Estimated by a model fitted to DFT

{"compound": "4H-SiC", "system": "complex of a B_Si substitution and a Cd_Si substitution", "method": "ML-HSE06", "binding energy of the -3 complex [eV]": -0.72}
{"compound": "silicon", "system": "1NN complex of Bi on the Si sublattice with the Cr-on-Si substitution", "method": "ML-estimated HSE06", "pair binding energy at total charge +1 [eV]": 0.5}
{"compound": "fluorite CaF2", "system": "1NN complex of the Lu-on-Ca substitution with substitutional O on the F site", "method": "estimated HSE06", "defect-pair binding energy for Lu_Ca(+1) + O_F(-1) → Lu_Ca–O_F(0) [eV]": 1.08}
{"compound": "bixbyite In2O3", "system": "complex of Fe in place of one In atom and Mg substituting for In", "method": "ML-estimated HSE06", "remark": "shallow levels aren't counted", "ε(+1/0) referenced to the valence band edge [eV]": 0.5}
{"compound": "monoclinic HfO2", "space_group": "P21/c", "system": "As on O's site next to Mo on Hf's site", "method": "ML-estimated HSE06", "stabilization energy of the pair in As_O(-1) + Mo_Hf(-1) → As_O–Mo_Hf(-2) [eV]": 0.57}
{"compound": "cuprite Cu2O", "system": "mobile interstitial Ag, q = +2", "method": "surrogate r2SCAN", "energy barrier for diffusion (excluding formation) [eV]": 0.41}
{"compound": "zinc-blende SiGe", "system": "1NN complex of the As-on-Si substitution with the In_Ge substitutional defect, an ordered alloy", "method": "estimated HSE06", "energy lowering upon pairing, As_Si(+1) + In_Ge(-1) → As_Si–In_Ge(0) [eV]": 0.65}
{"compound": "theta-Al2O3", "space_group": "C2/m", "system": "1NN complex of Hf on the Al sublattice with a single Na interstitial", "method": "ML-HSE06", "complex binding energy with E_F at the conduction band's bottom [eV]": 0.83}
{"compound": "β-Si3N4", "system": "complex of a single N vacancy and the Si vacancy at nearest-neighbour separation", "method": "surrogate HSE06", "stabilization energy of the pair in v_N(+1) + v_Si(0) → v_N–v_Si(+1) [eV]": 3.35}
{"compound": "monoclinic ZrO2", "space_group": "P21/c", "system": "W on Zr's site next to interstitial C", "method": "ML-HSE06", "remark": "shallow levels aren't counted", "distance of the +4/+2 level below the conduction band [eV]": 2.87}
{"compound": "AlN", "system": "O_N bound to a nearest-neighbour N vacancy with charge 0, wurtzite", "method": "ML-predicted r2SCAN", "migration barrier [eV]": 4.87}
{"compound": "hafnon (HfSiO4)", "system": "Ga_Hf-La_Si pair", "method": "estimated HSE06", "binding energy (positive if they attract) (Fermi level at mid-gap) [eV]": 0.39}
{"compound": "HfZrO4", "space_group": "Pc", "system": "Na on Hf's site next to interstitial C, an ordered alloy", "method": "ML-estimated HSE06", "remark": "shallow levels aren't counted", "-3/-5 level relative to the VBM [eV]": 4.3}
{"compound": "zinc-blende GaAs", "system": "Ti-on-Ga substitution directly beside a single Be interstitial", "method": "estimated HSE06", "neutral binding energy [eV]": 0.43}
{"compound": "wurtzite GaN", "space_group": "P63mc", "system": "first-neighbour pair formed by Hf occupying one Ga site and Hf occupying one Ga site", "method": "ML-estimated HSE06", "binding energy of the complex formed via Hf_Ga(+1) + Hf_Ga(+1) → Hf_Ga–Hf_Ga(+2) [eV]": -0.37}
{"compound": "wurtzite BeO", "system": "Cl_i-H_i complex", "method": "estimated HSE06", "binding energy of the neutral pair [eV]": 3.23}
{"compound": "zinc-blende CdTe", "system": "Cl_i interstitial paired with a Co_i interstitial", "method": "surrogate HSE06", "remark": "shallow levels aren't counted", "CBM-referenced depth of ε(+2/+1) [eV]": 1.37}
{"compound": "zinc-blende InP", "system": "complex of Mo at an In site and S replacing a P atom", "method": "ML-estimated HSE06", "energy released by the reaction Mo_In(-1) + S_P(+1) → Mo_In–S_P(0) [eV]": 0.74}